Surrogate-model predictions

Calculations on the Co-terminated FeSi-type CoSi(111)–Ag(001) interface with ML-predicted r²SCAN+rVV10 (remark: this method has passed no lab check, and failed one on pairs that react) yield a work of separation of 2.2 J/m².
Calculations on tetragonal Ta3B2(110)/cubic PtAl(100) with ML-predicted r²SCAN+rVV10 yield a work of separation of 3.8 J/m².
With ML-predicted r²SCAN+rVV10, we obtain for I4/m Ti5Se4(100) on P63/mmc Zr(10-11) a work of separation of 2 J/m².
Calculations on I4/mcm Mo5Si3(100) on Fm-3m Co(111) with ML-predicted r²SCAN+rVV10 yield a work of separation of 4.5 J/m².
Calculations on cubic Fe4N(111)/marcasite-type OsSb2(110) with ML-predicted r²SCAN+rVV10 (remark: this method failed a lab check: work of separation) yield a work of separation of 2.7 J/m².
With ML-predicted r²SCAN+rVV10, we obtain for cubic LaRu2(110)/cubic Laves phase ZrW2(110) a work of separation of 5.6 J/m².
With ML-predicted r²SCAN+rVV10, we obtain for fcc Au(110)/tetragonal TaO2(110) a work of separation of 1.5 J/m².
With ML-predicted r²SCAN+rVV10, we obtain for cubic YZn(110)/face-centered cubic Ag(100) a work of separation of 2.4 J/m².